Surrogate-model predictions

Li2Se(111) (Fm-3m) covered by TiSi2(001) (Fddd)
functional: ML-r2SCAN+rVV10
remark: this method failed a lab check: work of separation
interfacial work of separation: 0.57 J m-2

PbClF(001) (P4/nmm) covered by PtGe2(110) (Pnnm)
functional: ML-r2SCAN+rVV10
remark: this method failed a lab check: work of separation
interfacial work of separation: 0.33 J m-2

Ti2AlC(0001) (P63/mmc) covered by MnIr(101) (P4/mmm)
functional: ML-r2SCAN+rVV10
interfacial work of separation: 4.87 J m-2

Pt3Sn(111) on top of β-gallia-structured Ga2O3(010)
functional: ML-r2SCAN+rVV10
remark: this method failed a lab check: a work of adhesion's change between two substrates
interfacial work of separation: 1.68 J m-2

HgCdTe2(100) (P-4m2) [zincblende (110)] covered by HgCdO2(11-1) (C2/m)
functional: ML-r2SCAN+rVV10
interfacial work of separation: 0.73 J m-2

TiAlN2(001) (P4/mmm) [rock salt (100)] covered by NdMg2(111) (Fd-3m)
functional: ML-r2SCAN+rVV10
interfacial work of separation: 1.66 J m-2

LaOS(110) (Cmce) covered by CaSO4(100) (Cmcm)
functional: ML-r2SCAN+rVV10
interfacial work of separation: 0.75 J m-2

GeO2(110) (P42/mnm) covered by MoS2(0001) (R3m)
functional: ML-r2SCAN+rVV10
interfacial work of separation: 0.36 J m-2